Estimates for ideal, clean interfaces

We ran ML-estimated r²SCAN+rVV10 on Fm-3m RbBr(100) on P-43m Cu3TaS4(100) and found that its W_sep is 0.52 J/m^2.